non-crystalline Ta21.1Al10.4O68.5
functional: ML-r²SCAN+rVV10
remark: a learned potential made the glass
Young's modulus: 98 GPa

non-crystalline Al28.1Ti9.9O62
functional: ML-r²SCAN+rVV10
remark: a learned potential made the glass
Young's modulus: 153 GPa

non-crystalline (Hf0.71Ge0.29)O2
functional: ML-r²SCAN+rVV10
remark: a learned potential made the glass
Young's modulus: 123 GPa

non-crystalline calcium-lanthanum-tellurium (40 at.% Ca, 36 at.% La and 24 at.% Te)
functional: ML-r2SCAN
remark: a learned potential made the glass; the modulus is about 15% above a fully relaxed glass's
Young's modulus: 29 GPa

amorphous As13Te10Se77
functional: ML-r²SCAN+rVV10
remark: a learned potential made the glass
Young's modulus: 13 GPa

non-crystalline (Al0.86Sc0.14)2O3
functional: ML-r²SCAN+rVV10
remark: a learned potential made the glass
Young's modulus: 153 GPa

non-crystalline B17.5Ga14.6Te8.5O47.5N11.9
functional: ML-r²SCAN+rVV10
remark: a learned potential made the glass
Young's modulus: 67 GPa

non-crystalline Al17.6Zr14.9Ba5.7O61.8
functional: ML-r²SCAN+rVV10
remark: a learned potential made the glass
Young's modulus: 107 GPa

amorphous Ni78W16B6
functional: ML-r2SCAN
remark: a learned potential made the glass; the modulus is about 15% above a fully relaxed glass's
Young's modulus: 145 GPa

non-crystalline P17.9Ge13.6Ca4.3O40.5N23.8
functional: ML-r²SCAN+rVV10
remark: a learned potential made the glass
Young's modulus: 87 GPa

amorphous Ni61Hf28Al11 oxide
functional: ML-r²SCAN+rVV10
remark: a learned potential made the glass
Young's modulus: 125 GPa

non-crystalline Sc23.1Al18.1O52.9N5.9
functional: ML-r²SCAN+rVV10
remark: a learned potential made the glass
Young's modulus: 144 GPa

amorphous hafnium-tantalum-cobalt-gallium (64 at.% Hf, 14 at.% Ta, 12 at.% Co and 10 at.% Ga)
functional: ML-r2SCAN
remark: a learned potential made the glass; the modulus is about 15% above a fully relaxed glass's
Young's modulus: 102 GPa

non-crystalline aluminum-hydrogen (74 at.% Al and 26 at.% H, density 2.422 g/cm³)
functional: ML-r²SCAN+rVV10
remark: a learned potential made the glass
Young's modulus: 114 GPa

non-crystalline B11.4Si8.8Y8.8Ge7.7O63.3
functional: ML-r²SCAN+rVV10
remark: a learned potential made the glass
Young's modulus: 69 GPa

amorphous Sb29Ge16Se39S16
functional: ML-r²SCAN+rVV10
remark: a learned potential made the glass
Young's modulus: 21 GPa